# Predictions of a model fitted to DFT for real and hypothetical materials (not simulated directly)

At the ML-DFT-r2SCAN level, Pd7IrIn4 (space group P-1) shows a resistivity times mean free path along best axis of 14.4 ×10⁻¹⁶ Ω m².
At the ML-r²SCAN+rVV10 level, orthorhombic Sr$_{3}$Mn$_{6}$Mo$_{6}$Se$_{2}$O (space group Pbam) shows a resistivity times mean free path along best axis of 25.3 ×10⁻¹⁶ Ω m².
At the ML-DFT-r2SCAN level, orthorhombic La$_{4}$Cu$_{3}$Co$_{2}$ (space group Cmcm) shows a resistivity times mean free path along best axis of 22.4 ×10⁻¹⁶ Ω m².
According to ML-DFT-r2SCAN, Zr8C4N3 (space group C2/m) has a resistivity times mean free path along best axis of 19.0 ×10⁻¹⁶ Ω m².
At the ML-DFT-r2SCAN level, ZnIn2Fe6W3 (space group P321) shows a resistivity times mean free path along best axis of 20.3 ×10⁻¹⁶ Ω m².
At the ML-DFT-r2SCAN level, Mg4GaCuSn4 (space group P2/m) shows a resistivity times mean free path along best axis of 9.1 ×10⁻¹⁶ Ω m².
At the ML-DFT-r2SCAN level, tetragonal MnIrPtAl (space group I$\bar{4}$m2) shows a resistivity times mean free path along best axis of 19.1 ×10⁻¹⁶ Ω m².
According to ML-DFT-r2SCAN, orthorhombic SrRu$_{2}$Si$_{2}$ (space group Fddd) has a resistivity times mean free path along best axis of 43.2 ×10⁻¹⁶ Ω m².